Estimates for ideal, clean interfaces

surrogate r²SCAN+rVV10 run on cubic SrTl(100)/cubic HfW2(100) interface finished: interfacial work of separation = 2.85 J m-2
surrogate r²SCAN+rVV10 run on tetragonal HfH2(112)/cubic Mo3Ge(100) interface finished: interfacial work of separation = 4.06 J m-2
surrogate r²SCAN+rVV10 run on cubic CsBr(110)/cubic C(100) interface finished: interfacial work of separation = 0.62 J m-2
surrogate r²SCAN+rVV10 run on cubic PdAs2(100)/cubic YB6(110) interface finished: interfacial work of separation = 1.8 J m-2
surrogate r²SCAN+rVV10 run on cubic ScNi2(100)/cubic YbIn(100) interface finished: interfacial work of separation = 2.72 J m-2
surrogate r²SCAN+rVV10 run on Pm-3m MgAg(100) on Fd-3m LiZn(100) finished: interfacial work of separation = 1.8 J m-2
surrogate r²SCAN+rVV10 run on cubic HfRu(110)/cubic Cu3Au(110) interface finished: interfacial work of separation = 3.74 J m-2
surrogate r²SCAN+rVV10 run on Pnma PtSi(100) on P42/mnm Ti2N(210) finished: interfacial work of separation = 3.85 J m-2